Calculated results with some random noise added

approximate HSE06 gives a zirconium–lutetium defect pair (Zr_{Hf}–Lu_{Hf}) in monoclinic hafnium oxide (P21/c, No. 14) a transition level below conduction band (0/-1) of 5.78 eV.